Estimates for ideal, clean interfaces

| Crystal | Theory | Remark | Work of separation [J/m²] |
|---|---|---|---|
| Nb3Si2(100) [P4/mbm] covered by Zr5Te4(110) [I4/m] | surrogate r2SCAN+rVV10 | - | 1.93 |
| MgV2O6(10-1) [C2/m] covered by NbTe4(110) [P4/mcc] | surrogate r2SCAN+rVV10 | this method failed a lab check: work of separation | 0.35 |
| Fddd TiSi2(001) on P63/mmc Ti2GaC(0001) | surrogate r2SCAN+rVV10 | - | 4.32 |
| HfB2(10-11) [P6/mmm] covered by WC(10-10) [P-6m2] | surrogate r2SCAN+rVV10 | - | 4.33 |
| SrHfO3(001) [Pnma] covered by La2O3(110) [Ia-3] | surrogate r2SCAN+rVV10 | - | 1.64 |
| MoTe2(001) [P2_1/m] covered by Nb2C(100) [Pnma] | surrogate r2SCAN+rVV10 | - | 1.77 |
| P63/mmc Mg(0001) on Pm-3m Pd3Sn(100) | surrogate r2SCAN+rVV10 | - | 3.45 |
| ZnS(0001)A [P6_3mc] [4H polytype] covered by Cu2SnTe3(101) [Imm2] | surrogate r2SCAN+rVV10 | this method failed a lab check: work of separation | 0.75 |
| BaTiO3(11-20) [R3m] covered by AuBr(001) [P4_2/ncm] | surrogate r2SCAN+rVV10 | - | 0.27 |
| TiRu(110) [Pm-3m] covered by Ti3InN(100) [Pm-3m] | surrogate r2SCAN+rVV10 | - | 4.03 |
| PdAs2(110) [Pa-3] covered by TiSi2(010) [Cmcm] | surrogate r2SCAN+rVV10 | - | 2.35 |
| I4/mmm NbPd3(001) on Pm-3m Cu3Au(100) | surrogate r2SCAN+rVV10 | - | 4.67 |
| GaGeTe(0001) [R-3m] covered by Ba2BiSbO6(0001) [R-3] | surrogate r2SCAN+rVV10 | - | 0.3 |
| LaAlO3(110) [Pm-3m] covered by Na2O(110) [Fm-3m] | surrogate r2SCAN+rVV10 | - | 1.58 |
| ZnIn2Te4(100) [I-4] covered by Co2Al9(001) [P2_1/c] | surrogate r2SCAN+rVV10 | this method failed a lab check: work of separation | 1.01 |
| P4/nmm Ta2Se(001) on Imm2 SrSi6N8(100) | surrogate r2SCAN+rVV10 | this method failed a lab check: work of separation | 0.66 |